Approximate values from a learned model for possibly hypothetical materials (not simulated directly)

compound & symmetry & case & theory & remark & VBM depth below vacuum [eV] \\
\hline
CuBi3O5 & P2_1/m, #11 & (001) facet & ML-r²SCAN+U+rVV10 & - & 4.54 \\
ReNaSiO6 & P312, #149 & (11-20) facet & ML-r2SCAN & - & 7.49 \\
LiBTeO5 & P2_1/c, #14 & (101) facet & ML-r2SCAN & - & 7.06 \\
CuLiSi2B12 & P-1, #2 & (100) facet & ML-r2SCAN & - & 4.40 \\
praseodymium orthoaluminate & Pnma, #62 & (121) facet & ML-r²SCAN+rVV10 & 4f levels left out & 6.61 \\
Tl2In4Ga4Te19 & P-4 & (112) surface & ML-r2SCAN & - & 5.30 \\
La4CoTeMo3Rh3O24 & P-1, #2 & (100) facet & ML-r²SCAN+U & - & 5.44 \\
ZnMgSe2 & Pmc21 & (110) surface & ML-r2SCAN & - & 6.35 \\
CsTm2Cu3Se5 & C2 & (100) surface & ML-r2SCAN & 4f levels left out & 3.65 \\
SrCO2 & Pna2_1, #33 & (010) facet & ML-r2SCAN & - & 5.05 \\
tellurium(IV) oxide & Pnma, #62 & (001) facet & ML-r²SCAN+D4 & - & 6.83 \\
CsGe2Cl5 & I4/mcm & (001) surface & ML-r²SCAN+rVV10 & - & 5.48 \\
Ag2PdBr4 & Cmce & (010) surface & ML-r²SCAN+rVV10 & - & 6.06 \\
ZnSCl2 & P1 & (1-11) surface & ML-r²SCAN+rVV10 & - & 6.62 \\
ZrGaScZnN4 & Pc, #7 & (010) facet & ML-r2SCAN & - & 4.43 \\
Pb2InBr5 & P21/c & (001) surface & ML-r2SCAN & - & 6.28 \\